ML estimates for materials that may not exist.

Within ML-r²SCAN, BaPt2Sn [Imm2, no. 44] is found to have a density of states at the Fermi energy of 0.480 per eV per atom.